Surrogate-model predictions

crystal, method, remark, result
TiSi (001) (Pnma) on a BaMg2Bi2 (0001) (P-3m1) substrate, ML-estimated r2SCAN+rVV10, this method failed a lab check: work of separation, work of interfacial separation 1.2 J/m2
TaO2 (100) (P4_2/mnm) on a Cd (10-10) (P6_3/mmc) substrate, ML-estimated r2SCAN+rVV10, -, work of interfacial separation 0.5 J/m2
TiC (100) (Fm-3m) on a PdP2O6 (010) (Pmna) substrate, ML-estimated r2SCAN+rVV10, this method failed a lab check: work of separation, work of interfacial separation 1 J/m2
R-3m KPrS2(0001) on Fd-3m Ge(111), ML-estimated r2SCAN+rVV10, -, work of interfacial separation 0.4 J/m2
Ti2N (210) (P4_2/mnm) on a Nb3B2 (111) (P4/mbm) substrate, ML-estimated r2SCAN+rVV10, -, work of interfacial separation 4.6 J/m2
Pm-3m Sc3InN(100) on P-421m BaS3(001), ML-estimated r2SCAN+rVV10, this method failed a lab check: work of separation, work of interfacial separation 3.7 J/m2
Immm V3B4(112) on P63/mmc Ti2GaC(0001), ML-estimated r2SCAN+rVV10, -, work of interfacial separation 5.1 J/m2
Cu (001)–Al-terminated Ti2AlC (0001) interface, ML-estimated r2SCAN+rVV10, "this method has passed no lab check, and failed one on pairs that react", work of separation (WoS) 3.4 J/m2
CdS (100) (F-43m) on a ZnTe (100) (F-43m) substrate, ML-estimated r2SCAN+rVV10, -, work of interfacial separation 1.5 J/m2
TmIn3 (111) (Pm-3m) on a NaI (100) (Fm-3m) substrate, ML-estimated r2SCAN+rVV10, this method failed a lab check: work of separation, work of interfacial separation 0.4 J/m2
Ta (110)–InTaO4 (010) interface, ML-estimated r2SCAN+rVV10, this method failed a lab check: a work of adhesion's change between two substrates, work of separation (WoS) 3 J/m2
SrRuO3 (010) (Pnma) on an Yb (110) (Fm-3m) substrate, ML-estimated r2SCAN+rVV10, -, work of interfacial separation 4.4 J/m2